Machine-learning estimates, not calculations

Task: estimate the ML-estimated HSE06 hybrid DFT result for a lithium substitutional on gallium paired with an iron substitutional on gallium in InGaZnO₄ (space group P2/m, no. 10) (alloy with ordered site occupancy).
Answer: binding energy Eb (> 0 is attractive) for (Fe_Ga–Li_Ga)⁰ formed from Fe_Ga⁰ + Li_Ga⁰ 0.45 eV

Task: estimate the estimated r2SCAN meta-GGA result for tellurium diffusing interstitially in HfSiO₄ (space group I4₁/amd, no. 141) (zircon-type, net charge +4).
Answer: migration barrier 2.11 eV